1. Ca5Mn3Cl16 (Cm, no. 8): ML-r²SCAN+U+rVV10 average electron effective mass 5.1 mₑ
2. Sr2Ni(BO3)2 (C2/m): ML-r²SCAN+U average electron effective mass 12.5 mₑ
3. Rb15ZnSn4O2F14 (Cc, no. 9): ML-r2SCAN average electron effective mass 2.56 mₑ
4. ZnP2S6 (C2/c, no. 15): ML-r2SCAN average electron effective mass 1.20 mₑ